ML-r²SCAN predicts that the Ca$_{2}$Pd$_{3}$Ag(11$\bar{2}$8) surface (P6$_{3}$/mmc) has a γ$_{surf}$ of 1.09 J/m².
ML-r²SCAN predicts that Ba5Sr6MgIr12O3 (C2) has a predicted electronic band gap of 0.00 eV.
ML-r²SCAN predicts that amorphous Si95Y5 oxide (remark: a learned potential made the glass) has a formation energy of -2.95 eV atom⁻¹.
ML-r²SCAN gives the diamond(110)–Ir$_{2}$Si interface a γ$_{int}$ of 3.86 J/m².
ML-LDA gives the Mo$_{4}$Ga$_{3}$(11$\bar{1}$) surface (C2/m) a γ$_{surf}$ of 2.25 J/m².
ML-HSE06 with spin-orbit coupling gives Li$_2$KAsBr$_6$ (R$\bar{3}$) a predicted electronic band gap of 3.79 eV.
ML-RPBE gives the Ce$_{5}$SiC$_{2}$(130) surface (Cmcm) an E$_{ads}$(Cl) from RPBE of -2.78 eV.
ML-r2SCAN+rVV10 gives a neutral Rb-site vacancy (VRb) in RbScP$_{2}$S$_{7}$ (C2) (in the rubidium-rich limit) a ΔE$_{f}$ of 4.59 eV.
ML-r²SCAN predicts that ZrIrPdAl (F-43m) has a K$_{0}$ of 193 GPa.
ML-r2SCAN+rVV10 gives P63/mmc ZrNi3(10-10) on P42/mnm MnF2(101) (remark: this method failed a lab check) a W$_{sep}$ of 1.57 J/m².
ML-r2SCAN+rVV10 predicts that CaPt$_{2}$As (Pnma) has a predicted electronic band gap of 0.00 eV.
ML-r²SCAN predicts that Ba$_{2}$SiPN$_{4}$ (Amm2) has a rigidity modulus of 44.6 GPa.
ML-r2SCAN+rVV10 gives the molybdenum disilicide-structured MoSi$_{2}$(001)/Zr(0001) interface (remark: this method failed a lab check) a W$_{sep}$ of 4.31 J/m².
an ML model of a dielectric-dependent hybrid+SOC gives the junction between CaTiO$_{3}$ and AgNbO$_{3}$, coherently strained to (001)-oriented SrTiO$_{3}$ (remark: this method failed a lab check) an E$_{c}$(AgNbO$_{3}$) - E$_{c}$(CaTiO$_{3}$) of -0.85 eV.
ML-r2SCAN+rVV10 with HSE06 band edges gives F-43m InSb(110) on Fd-3m Si(110), fit 2 an E$_{v}$(InSb) - E$_{v}$(Si) of 0.14 eV.
ML-r2SCAN+rVV10 with HSE06 band edges predicts that LaOF(001) [P4/nmm] grown on P(010) [Cmce] has an E$_{v}$(LaOF) - E$_{v}$(P) of -2.45 eV.
ML-r2SCAN+rVV10 with HSE06 band edges predicts that a Ti$_{3}$Al(0001) [P6$_{3}$/mmc] contact on Ca$_{3}$VN$_{3}$(001) [Cmcm] (remark: this method failed a lab check) has a Schottky barrier to the conduction band of 0.45 eV.
ML-r2SCAN with HSE06 band edges predicts that N on Sb's site in Sb2O5 (Pnma) (remark: further charges may be stable) has a (+/0) charge transition level above the VBM of 1.09 eV.
ML-r2SCAN+rVV10 gives the monolayer PtSe$_{2}$/Ag(110) interface a work of separation without relaxation of 0.93 J/m².
ML-r2SCAN+rVV10 with HSE06 band edges gives a TiN(100) [Fm$\bar{3}$m] contact on ThSiO$_{4}$(110) [I4$_{1}$/amd], fit 3 (remark: this method failed a lab check) a Schottky barrier to the conduction band of 1.56 eV.
ML-HSE gives BaSrSiO4 (P-3m1) a predicted electronic band gap of 6.11 eV.
ML-r2SCAN and r2SCAN+rVV10 predicts that MgHg2Se3 (Cc) has an ε$_{s}$ of 15.7.
ML-r2SCAN+rVV10 with HSE06 band edges gives SrAgP(0001) [P6$_{3}$/mmc] grown on ZnS(110) [F$\bar{4}$3m] an E$_{v}$(SrAgP) - E$_{v}$(ZnS) of 2.97 eV.
ML-r2SCAN+rVV10 with HSE06 band edges gives AgYTe$_{2}$(001) [P$\bar{4}$2$_{1}$m] grown on Ca$_{3}$VN$_{3}$(100) [Cmcm] an E$_{v}$(AgYTe$_{2}$) - E$_{v}$(Ca$_{3}$VN$_{3}$) of -0.21 eV.